A fitted model's guesses.

According to ML-DFT-r2SCAN, AlW₄Fe₅ in P4/mmm has an imaginary dielectric function ε2 (interband only) at 3 eV of 19.9. According to ML-DFT-r2SCAN, In₄Ir₃CoSr₂ in P4̄m2 has an imaginary dielectric function ε2 (interband only) at 3 eV of 9.1. At the ML-DFT-r2SCAN level, ZnRh₄La₃ in R3̄m shows an imaginary dielectric function ε2 (interband only) at 3 eV of 16.7. At the ML-DFT-r2SCAN level, Sc₆O in Cmcm shows an imaginary dielectric function ε2 (interband only) at 3 eV of 8.7. At the ML-DFT-r2SCAN level, Rh₄SrO in R3c shows an imaginary dielectric function ε2 (interband only) at 3 eV of 11.2. According to ML-DFT-r2SCAN, Hg₉Na₂Rb₃ in Immm has an imaginary dielectric function ε2 (interband only) at 3 eV of 9.2. According to ML-DFT-r2SCAN, BiCoAs in P2₁/c has an imaginary dielectric function ε2 (interband only) at 3 eV of 27.8. According to ML-DFT-r2SCAN, TiGaRu₂ in Fm3̄m has an imaginary dielectric function ε2 (interband only) at 3 eV of 25.9.